Estimates, from a fitted model

Columns: ML-estimated formation enthalpy [eV per atom]; ML-estimated shear modulus [gigapascals]; ML-estimated thermal conductivity [W/(cm K)]
Co1.6Ir11.4: 0.02 199 0.9
RuMg2: -0.10 39.7 0.21
NiMo0.97W0.03O4: -1.77 51 0.035
NaAl2: -0.03 24.6 0.49
MoIr2: -0.30 204 0.44
Cs9Tb4Br21: -2.19 6.3 0.0046
Sr5Zn3: -0.15 7.8 0.16
Mg3Bi7: -0.15 12.0 0.11
H2PbCl2O7: -0.45 11.5 0.009
PrSn2: -0.73 31.4 0.13
Cd2SnSe4: -0.57 14.7 0.014
As2CsF7: -2.41 7.4 0.009
Ca3Zr: 0.04 12.2 0.23
BeTe3: -0.23 16.2 0.015
CeO: -3.16 73 0.15
SbI5: -0.17 5.2 0.0049